## orthorhombic FeMo2O4 (Ima2)
ML-HSE06 results
high-frequency dielectric constant ε∞: 7.16